Properties predicted by machine learning for materials that may not exist.

N4 Si1 Sr4 (P2_1/c, no. 14); ML-DD-r2SCANH; DD-r²SCANH direct–fundamental gap difference Eg,dir − Eg 0.075 eV